Task: estimate the ML-r²SCAN result for the Zr₃W/HfSiO₄ interface (remark: a learned potential made the glass).
Answer: work of separation with slabs frozen at the interface geometry 2.74 J m-2

Q: What does ML-r2SCAN+rVV10 with HSE06 band edges give for the SrSn(010) [Cmcm]/Pr₂GeO₅(010) [P2₁/c] interface (remark: this method failed a lab check; 4f levels left out)?
A: The Ec − EF at the interface is 0.75 eV.

Task: estimate the ML-r²SCAN result for Ca₉Cr₆O₄₄Si₁₂Sn [P2₁].
Answer: effective mass of electrons 10.7 m₀

Task: estimate the ML-HSE06 with spin–orbit coupling result for Al0.5Ga0.5As0.5625Sb0.4375/In0.5Al0.5As on In0.625Al0.375As(001) (remark: this method failed a lab check).
Answer: valence-band offset (first layer minus the second layer) 0.42 eV

Q: What does ML-r2SCAN+rVV10 give for Al₂BaS₂Te₂(011) surface [Cccm]?
A: The VBM depth below vacuum is 6.05 eV.

Q: What does ML-r2SCAN+rVV10 with HSE06 band edges give for the Ta₂Si(101) [I4/mcm]/PbS(110) [Fm3̄m] interface (remark: this method failed a lab check)?
A: The Ec − EF at the interface is -0.12 eV.

Q: What does ML-HSE06 give for FeC₁₀O₂N₈H₈ [P1̄]?
A: The high-frequency relative permittivity is 3.00.

Task: estimate the ML-r2SCAN+rVV10 result for melt-quenched amorphous 52TeO₂–48MgO (mol%) (remark: a learned potential made the glass).
Answer: density (d) 4.77 g/cm3